SrVO3/diamond (001) Schottky junction | ML-r2SCAN with HSE06 band edges (remark: this method failed a lab check) | Schottky barrier Φn: 3.9 eV
CaPb3/β-Ga2O3 (100) Schottky junction | ML-r2SCAN with HSE06 band edges (remark: this method failed a lab check) | Schottky barrier Φn: 0.3 eV
NbSi2/α-Ga2O3 (0001) Schottky junction | ML-r2SCAN with HSE06 band edges (remark: this method failed a lab check) | Schottky barrier Φn: 0.7 eV
Mg2La/InP (001) Schottky junction | ML-r2SCAN with HSE06 band edges (remark: this method failed a lab check) | Schottky barrier Φn: 0.0 eV
Rh3Se8/Ge (001) Schottky junction | ML-r2SCAN with HSE06 band edges (remark: this method failed a lab check) | Schottky barrier Φn: 0.5 eV
TaNi2/GaP (110) Schottky junction | ML-r2SCAN with HSE06 band edges (remark: this method failed a lab check) | Schottky barrier Φn: 1.2 eV
VPd3/GaN (000-1) Schottky junction | ML-r2SCAN with HSE06 band edges (remark: this method failed a lab check) | Schottky barrier Φn: 1.4 eV
TaC/AlN (10-10) Schottky junction | ML-r2SCAN with HSE06 band edges (remark: this method failed a lab check) | Schottky barrier Φn: 2.6 eV
Mo2C on AlN(0001) | ML-r2SCAN with HSE06 band edges (remark: this method failed a lab check) | Schottky barrier Φn: 2.4 eV
Zr2Rh on AlGaSb2(001) | ML-r2SCAN with HSE06 band edges (remark: this method failed a lab check) | Schottky barrier Φn: 0.4 eV
TaPd2/Ge (001) Schottky junction | ML-r2SCAN with HSE06 band edges (remark: this method failed a lab check) | Schottky barrier Φn: 0.6 eV
Rh3Se8/Si (001) Schottky junction, with segregated Mg | ML-r2SCAN with HSE06 band edges (remark: this method failed a lab check) | Schottky barrier Φn: 0.3 eV
LaNi5/Ga2AsSb (110) Schottky junction | ML-r2SCAN with HSE06 band edges (remark: this method failed a lab check) | Schottky barrier Φn: 0.1 eV
Zr/3C-SiC (001) Schottky junction | ML-r2SCAN with HSE06 band edges (remark: this method failed a lab check) | Schottky barrier Φn: 0.3 eV
NbZn3 on 3C-SiC(001) | ML-r2SCAN with HSE06 band edges (remark: this method failed a lab check) | Schottky barrier Φn: 0.5 eV
TiCu2Al on GaP(001) | ML-r2SCAN with HSE06 band edges (remark: this method failed a lab check) | Schottky barrier Φn: 1.0 eV